We used a machine-learned model to estimate what the named method would give for every value below; these are not calculations or measurements. Some random noise has been added.

If surrogate r2SCAN is used for an interface between amorphous Ta0.9Nb0.1O2.5 and Si(001) containing interstitial Zn (remark: an idealized interface; a learned potential made the glass), the resulting interfacial segregation energy is -0.9 eV.
The interfacial work of separation obtained with surrogate r2SCAN+rVV10 for a film of In(101) on C-ended W2C(110) (ζ-Fe2N structure) with 5.0 B atoms per square nanometre at the interface (remark: this method has passed no lab check, and failed one on pairs that react) is 1.7 J/m².
Within the surrogate HSE06 approximation, the binding energy (neutral pair relative to its separate neutral parts, positive if bound) for the 1NN complex of F on the Ge sublattice with the Sc_Si substitutional defect in SiGe takes the value about 3.2 eV.
For the nearest-neighbour pair of the S_i defect and one Te atom in place of a host O atom in TiO2 (I41/amd), the binding energy (drop in energy from two distant neutral defects to one neutral pair) at the surrogate HSE06 level of theory is 1.2 eV.
The surrogate r2SCAN relaxed work of adhesion for CoAl(110)/V-ended VB2(0001) (aluminium diboride structure) with 7.1e14 atoms/cm² of Mn between film and substrate (remark: not checked against measurements) is 3.38 J/m².
The surrogate r2SCAN interface segregation energy (lowest-energy interface site minus semiconductor bulk site) for substitutional Se at the plane of contact between Cr and Ge(111) (remark: an idealized interface) is -1.9 eV.
